Q: What does ML-r2SCAN+rVV10 give for a-(ZrO2)0.612(Al2O3)0.176(PbO)0.118(TiO2)0.094 (remark: a learned potential made the glass)?
A: The density is 5.14 g/cm³.

Task: estimate the ML-r²SCAN result for Mg3Ti3In2Cu4Rh3 in R-3m.
Answer: plasma frequency 2.94 eV

Task: estimate the ML-r2SCAN+rVV10 result for AgMg(110) on MgWO4(−111) (wolframite structure) (remark: this method failed a lab check).
Answer: work of separation 0.99 J/m²

Task: estimate the ML-r²SCAN result for the (102) surface of Eu2InGe in Pbcm.
Answer: surface energy 0.74 J/m²

Q: What does ML-HSE06 give for a boron-on-zinc antisite in zinc metaborate in Pnma (remark: further charges may be stable)?
A: The transition level above valence band (+1/0) is 5.05 eV.

Q: What does an ML model of a learned potential give for a-Sb13Se87 (at.%)?
A: The density is 4.49 g/cm³.

Q: What does ML-r²SCAN give for Al and Fe on each other's sites in MoFe3Al6Si2 in P4/nmm (charge: 0)?
A: The energy to exchange two nearby atoms is 1.49 eV.

Q: What does ML-r2SCAN+rVV10 give for a-Ge26As11Sb18Te45 (at.%) (remark: a learned potential made the glass)?
A: The Young's modulus is 25.8 GPa.

Task: estimate the ML-r2SCAN+rVV10 result for the (102) tetragonal Mg3BeS4 surface in I-42m, No. 121.
Answer: ionization potential 6.63 eV

Q: What does ML-r²SCAN give for tetragonal TaNiPtV in I-4m2, No. 119?
A: The formation energy is -0.44 eV per atom.

Q: What does ML-HSE06+SOC give for In0.25Al0.3125Ga0.4375N/ZnO on GaN(0001) (remark: this method failed a lab check)?
A: The electron barrier from the first layer into the second is -0.08 eV.

Task: estimate the ML-r²SCAN result for HfW7 in C2/m.
Answer: plasma frequency 5.71 eV

Task: estimate the ML-r2SCAN+rVV10 result for cubic Cd12Hg3GeS16 in I-43m, No. 217.
Answer: bulk modulus 59 GPa

Task: estimate the ML-HSE06 on a learned potential's paths result for Nb_i diffusion in orthorhombic InNb4Te8 in Imm2, No. 44 (ion charge: 2, path: the easiest).
Answer: migration barrier 0.92 eV

Task: estimate the ML-HSE06+D3 result for monoclinic SnSbS2F in C2/m, No. 12.
Answer: formation energy -0.88 eV per atom

Task: estimate the ML-r²SCAN result for the V_O^{0} defect in rhombohedral RaSrO2 in R-3m, No. 166 (in the oxygen-rich limit).
Answer: formation energy 6.27 eV

Task: estimate the ML-r²SCAN result for the V_Cr^{0} defect in tetragonal NdMn12Cr14Pd14Pt7 in P4mm, No. 99 (in the chromium-rich limit).
Answer: formation energy 1.20 eV

Q: What does ML-r²SCAN give for the (10-1) monoclinic Y4Sb2PS surface in P2/m, No. 10?
A: The work function is 3.40 eV.

Q: What does ML-r²SCAN give for tetragonal CaIn2Ga in P4/mmm, No. 123?
A: The bulk modulus is 45.9 GPa.

Q: What does ML-r2SCAN with HSE06 band edges give for Ca5Si3 on Ga2AsP(001) (remark: this method failed a lab check)?
A: The electron barrier is 0.97 eV.

Task: estimate the ML-DD-RSH-CAM result for the Cu_i defect in cubic ZnCu2O4 in Fd-3m, No. 227 (remark: further charges may be stable).
Answer: transition level above valence band (+1/0) 2.44 eV

Task: estimate the ML-r²SCAN result for a neutral P vacancy in Ca2Ni4As3P in P-4m2 (P-rich).
Answer: formation energy 1.56 eV

Q: What does ML-r2SCAN+rVV10 give for monoclinic NH3O3 in P2_1/c, No. 14?
A: The mean electron effective mass is 7.0 electron masses.

Task: estimate the ML-r2SCAN with HSE06 band edges result for the Mn_In defect in orthorhombic indium vanadate in Cmcm, No. 63 (remark: further charges may be stable).
Answer: transition level above valence band (+1/0) 1.75 eV